Crystal & Space group & System & Functional & Remark & Result \\
\hline
(107)-oriented Cs$_{8}$TeSe$_{3}$ surface & I4/mmm & from the bulk band edges & ML-HSE06 & - & IP 3.28 eV \\
Ge$_{0.96875}$Si$_{0.03125}$/In$_{0.125}$Al$_{0.875}$As$_{0.9375}$Sb$_{0.0625}$ heterojunction grown on Si$_{0.5}$Ge$_{0.5}$(001) & - & - & ML-HSE06 with spin–orbit coupling & this method failed a lab check & VBO (Si$_{0.03125}$Ge$_{0.96875}$ relative to In$_{0.125}$Al$_{0.875}$As$_{0.9375}$Sb$_{0.0625}$) 0.89 eV \\
(110)-oriented Ni$_{2}$CuAgN surface & P4/mmm & - & ML-RPBE & - & DFT-RPBE adsorption energy E$_{ads}$ of O 0.64 eV \\
Al (110) contact to 1L-MoSSe (Se side down) & - & - & ML-r2SCAN+rVV10 with HSE06 band edges & this method failed a lab check & Schottky barrier Φ$_{n}$ 0.59 eV \\
CuHf$_{2}$O$_{5}$ & Cmcm & Nb$_\text{Hf}$ center & ML-DD-RSH-CAM & further charges may be stable & charge-state transition level (+1/0) referenced to the VBM 3.65 eV \\
(110)-oriented Bi$_{2}$GdHfO$_{5}$N surface & Cmc2$_{1}$ & - & ML-r2SCAN & - & surface energy per unit area 0.77 J/m² \\
amorphous Zr$_{23.3}$Lu$_{7.1}$Al$_{4.9}$O$_{64.7}$ & - & - & ML-r2SCAN+rVV10 & a learned potential made the glass & density 6.01 g/cc \\
SrZrO$_{3}$/LaLu$_{0.5}$Sc$_{0.5}$O$_{3}$ heterojunction grown on LaScO$_{3}$(001) & - & - & an ML model of a dielectric-dependent hybrid with spin–orbit coupling & this method failed a lab check & VBO (SrZrO$_{3}$ relative to LaSc$_{0.5}$Lu$_{0.5}$O$_{3}$) -0.84 eV \\
Cmcm TaB (010) on a Fm$\bar{3}$m HgF$_{2}$ (111) substrate & - & - & ML-r2SCAN+rVV10 with HSE06 band edges & this method failed a lab check & Schottky barrier Φ$_{n}$ -0.30 eV \\
amorphous Sn$_{20}$Ga$_{10.5}$W$_{3.4}$O$_{66}$ & - & - & ML-r2SCAN & a learned potential made the glass & ε$_{s}$ 13.7 \\
amorphous W$_{15.5}$Hf$_{7.9}$Si$_{4.8}$O$_{71.8}$ & - & - & ML-r2SCAN with HSE06's shift & a learned potential made the glass; this method failed a lab check & predicted optical gap E$_{opt}$ from Tauc extrapolation 4.25 eV \\
HfGa$_{2}$ on a 4H-SiC (0001) substrate & - & - & ML-r2SCAN with HSE06 band edges & this method failed a lab check & Schottky barrier Φ$_{n}$ 1.08 eV \\
interface between a-Be$_{2}$Ga$_{2}$O$_{5}$ and 4H-SiC & - & - & ML-r2SCAN with hybrid band edges & a learned potential made the glass; this method failed a lab check & ΔE$_{c}$ (barrier for electrons) 0.01 eV \\
Pb$_{2}$TiO$_{5}$ & Pnma & - & ML-r2SCAN & - & static dielectric constant ε$_{0}$ 29.3 \\
a-Al$_{2}$O$_{3}$–largely disordered Os$_{3}$Tc interface, interfacial oxygen 7 nm⁻² & - & - & ML-r2SCAN & a learned potential made the glass & unrelaxed work of adhesion 1.45 J/m² \\
BaWO$_{4}$ (001) (scheelite structure) covered by NiAl (110) & - & - & ML-r2SCAN+rVV10 with HSE06 band edges & - & Schottky barrier Φ$_{n}$ 1.81 eV \\